rhombohedral germanium monoselenide in R3m, (01-12) slab | ML-r2SCAN+rVV10 | surface formation energy 0.39 J/m^2